Estimates, from a fitted model

Columns: ML-estimated energy gap [eV]; ML-estimated volume per atom [Å³]; ML-estimated Young modulus [gigapascals]; ML-estimated melting temperature [K]; ML-estimated Debye temperature [K]
Sr₃Fe₁.₈Ru₀.₂O₅F₂ 2.17 13.49 127 1666 400
HNSi 6.00 11.63 83 861 570
NaIn(NO3)4 4.28 13.60 25.5 556 270
RbSb₀.₉₄Nb₀.₀₆Te₂ 0.62 38.2 24.9 856 140
MnGeC₂ 1.53 11.75 162 1365 450
CaBa₂PB₂As₃ 1.26 25.7 58 1440 240
CdDySe₂I 2.28 29.5 41.2 1314 160
Si₂Ru 0.83 13.81 274 1839 600
InSb2ClO4 2.79 16.35 75 1095 290
Na₄CdInSb₂As 0.72 27.3 37.6 950 210
Pr₄Te₃Se₄ 0.89 28.7 68 1691 210
Na₂SrSiTe₄ 1.89 31.7 27.2 1108 170
Sr₃CuRu₂O₉ 0.96 12.48 132 1588 370
IrSe3Cl11 (P21/c) 2.22 26.7 16.5 398 150
Ge0.85Sn0.15Se 1.04 24.0 40.7 783 210
Tb0.03Y0.97IO 4.52 24.1 56 1709 220
TmAsS₃ 1.86 22.4 56 1130 240
KAg₂As₂.₉₆P₀.₀₄Se₆ 1.81 25.9 28.1 703 160
HgGeSe 0.81 25.0 29.1 644 140
HPbC₂ON₃ 3.80 12.71 36.7 704 230
Lu₁.₈Ho₀.₂Cu₂O₅ 2.27 12.57 153 1934 380
Rh₃BSeO₀.₉₉S₈.₀₁ 1.34 18.56 69 1000 290
Bi₀.₉₈Yb₀.₀₂NbO₄ 3.19 13.65 111 1443 320
InNb(CuO₃)₂ 2.33 11.73 144 1685 410